Estimated by a model fitted to DFT

monoclinic Pt6Si5(001) on top of monoclinic Co2Al9(011); ML-predicted r2SCAN+rVV10; work of separation 3.73 J/m²
cubic ScSe(100) on top of face-centered cubic Pd(110); ML-predicted r2SCAN+rVV10; work of separation 3.34 J/m²
hexagonal Zr(10-10) on top of orthorhombic Cu2ZnSiS4(110); ML-predicted r2SCAN+rVV10 (remark: this method failed a lab check: work of separation); work of separation 2.25 J/m²
monoclinic XeF4(10-2) on top of tetragonal Si3Ge(110) [diamond structure (100)]; ML-predicted r2SCAN+rVV10; work of separation 3.91 J/m²
Im-3m Ta(100) on P-3m1 BaMg2As2(0001); ML-predicted r2SCAN+rVV10 (remark: this method failed a lab check: work of separation); work of separation 1.89 J/m²
cubic YB6(111) on top of β-DyH2(111); ML-predicted r2SCAN+rVV10; work of separation 1.7 J/m²
tetragonal Pd4S(001) on top of β-TeO3(01-12); ML-predicted r2SCAN+rVV10 (remark: this method failed a lab check: work of separation); work of separation 2.74 J/m²
trigonal SiTe2(01-11) on top of cubic FeS2(100); ML-predicted r2SCAN+rVV10 (remark: this method failed a lab check: work of separation); work of separation 0.88 J/m²
B1 LiH(100) on top of orthorhombic SrBi2Ta2O9(100); ML-predicted r2SCAN+rVV10; work of separation 0.81 J/m²
Pnma TiSi(210) on C2/m TaSb2(10-1); ML-predicted r2SCAN+rVV10; work of separation 1.35 J/m²
Pm-3m RbCaF3(110) on P21/c LaTaO4(100); ML-predicted r2SCAN+rVV10; work of separation 0.9 J/m²
Fm-3m BaF2(111) on R-3m RbSmSe2(0001); ML-predicted r2SCAN+rVV10; work of separation 0.24 J/m²
cubic Ge(110) on top of tetragonal BaTiO3(110); ML-predicted r2SCAN+rVV10; work of separation 1.25 J/m²
P42/mnm ZnF2(100) on Pm-3m Na3OCl(100); ML-predicted r2SCAN+rVV10; work of separation 1.38 J/m²
I4/mmm VNi3(001) on Pm-3m LaCd(100); ML-predicted r2SCAN+rVV10; work of separation 3.31 J/m²
P-3m1 Ni2In3(01-11) on Im-3m Mo(110); ML-predicted r2SCAN+rVV10; work of separation 3.24 J/m²